Estimates, from a fitted model

The ML-estimated band-gap energy of P0.9Sb0.1 has a value of 0.85 electron-volts.